crystal  functional  grain boundary segregation free energy [eV]
V-doped Ru at 850 K  ML-r²SCAN  -0.18